Machine-learning estimates, not calculations

Within ML-r2SCAN+rVV10, I4/m Hf5Te4(110) on I4/mmm In(110) is found to have a work of separation of 1 J m-2.
Pm-3m RuAl(111) on Pnma CuSbS2(001) was studied in ML-r2SCAN+rVV10 (remark: this method failed a lab check: work of separation), where its work of separation equals 3.2 J m-2.
Within ML-r2SCAN+rVV10, P63/mmc Re(0001) on Pm-3n Nb3Au(100) is found to have a work of separation of 4.6 J m-2.
a film of SrRuO3(100) on KBr(110) was studied in ML-r2SCAN+rVV10 (remark: this method failed a lab check: work of separation), where its work of separation equals 0.5 J m-2.
a film of TiW(110) [bcc (110)] on WC(10-10) was studied in ML-r2SCAN+rVV10, where its work of separation equals 6.1 J m-2.
Within ML-r2SCAN+rVV10, a film of KCl(100) on Li3P(10-10) is found to have a work of separation of 0.3 J m-2.
Within ML-r2SCAN+rVV10, a film of ZrCoBi(100) on ZnIn2Te4(100) is found to have a work of separation of 1.4 J m-2.
Within ML-r2SCAN+rVV10, a film of Nb3S4(10-10) on Ge(111) (remark: this method failed a lab check: work of separation) is found to have a work of separation of 1.5 J m-2.
V(110) on LaGaO3(100) (orthorhombic perovskite structure) was studied in ML-r2SCAN+rVV10 (remark: this method failed a lab check: a work of adhesion's change between two substrates), where its work of separation equals 3.2 J m-2.
a film of Pr(0001) on Hf3Al3C5(0001) was studied in ML-r2SCAN+rVV10, where its work of separation equals 2.5 J m-2.
Pnma TiSi(110) on Pnma BaCeO3(001) was studied in ML-r2SCAN+rVV10 (remark: this method failed a lab check: work of separation), where its work of separation equals 1.6 J m-2.
Within ML-r2SCAN+rVV10, a film of Co2MnAl(111) on ZrGe(001) is found to have a work of separation of 3.9 J m-2.